All values below are estimates from a machine-learned model of what the named method would give, not calculations or measurements. Some random noise has been added.

In this work, the bulk-to-interface segregation energy for one Pt atom in an interstitial position at the plane of contact between La3In (relaxed from COD 1538828) and Si(001) (remark: an idealized interface) at the surrogate r2SCAN level is -3.1 eV.
The predicted segregation energy (best interface site versus semiconductor bulk, negative values favour pile-up) for H at an interstitial site located at the Si(110)/TiPt3 boundary (remark: an idealized interface), using surrogate r2SCAN, is -1.00 eV.
With the surrogate r2SCAN functional, the segregation energy (best interface site versus semiconductor bulk, negative values favour pile-up) for Bi at a site normally held by Ge at the Ge(111) face beneath a layer of TiSi2 (C54) (remark: an idealized interface) works out to -1.4 eV.
The pair binding strength (energy by which the neutral pair lies below its separate neutral constituents) for a complex of an extra Na atom on the monolayer and one Si atom in place of a host Se atom at nearest-neighbour separation in monolayer WSe2, according to surrogate HSE06, is about 2.0 eV.
With surrogate HSE06, the defect-defect binding energy for the nearest-neighbour configuration of Sc at an interstitial site and a substitutional Sc atom in Si (Fd-3m) (remark: all defects neutral) is 2.3 eV.
Surrogate HSE06 | rhombohedral LaAlO3 containing the Mn-on-La substitution and an interstitial Ta atom as nearest neighbours | pairing energy (isolated neutral defects minus neutral pair, positive if bound) | 7.7 eV
In this work, the neutral-pair binding energy (positive when the pair is more stable than its separate neutral parts) for one P atom in place of a host Sr atom adjacent to a single Ba atom replacing Ti in SrTiO3 (I4/mcm) at the surrogate HSE06 level is about 3.89 eV.
